Estimated by a model fitted to DFT

ML-r2SCAN+rVV10 run on P63/mmc Mo2GaC(0001) on P6/mmm TaB2(0001) finished: work of separation = 6.53 J/m²
ML-r2SCAN+rVV10 run on Fm-3m HgF2(100) on Fm-3m Li2O(111) finished: work of separation = 0.77 J/m²
ML-r2SCAN+rVV10 run on R-3m PtCoO2(11-20) on Fm-3m Ag(100) finished: work of separation = 1.81 J/m²
ML-r2SCAN+rVV10 run on P63/mmc Mg (0001) grown on I-43d Y2C3 (100) finished: work of separation = 1.3 J/m²
ML-r2SCAN+rVV10 run on Ni (001)/anti-rutile-type Ti2N (101) (remark: this method has passed no lab check, and failed one on pairs that react) finished: work of separation = 3.93 J/m²
ML-r2SCAN+rVV10 run on R-3c AlF3 (10-14) grown on Pm-3m KTaO3 (110) finished: work of separation = 1.51 J/m²
ML-r2SCAN+rVV10 run on Fd-3m Ti2C (100) grown on Pm-3m BaSnO3 (110) (remark: this method failed a lab check: work of separation) finished: work of separation = 4.25 J/m²
ML-r2SCAN+rVV10 run on P21/c MoO2 (100) grown on R-3m Al4C3 (0001) (remark: this method failed a lab check: work of separation) finished: work of separation = 1.54 J/m²
ML-r2SCAN+rVV10 run on P4/nmm ZrSiSe (001) grown on Pnma ZrPtGe (101) finished: work of separation = 1.13 J/m²
ML-r2SCAN+rVV10 run on Cr(110) on Sn-ended SrSnO3(010) (orthorhombic perovskite structure) (remark: this method failed a lab check: a work of adhesion's change between two substrates) finished: work of separation = 3.1 J/m²
ML-r2SCAN+rVV10 run on I4/mmm Na4OI2 (001) grown on Fm-3m KBr (100) finished: work of separation = 0.33 J/m²
ML-r2SCAN+rVV10 run on Pnma HfSi (210) grown on Fm-3m HfN (100) finished: work of separation = 1.89 J/m²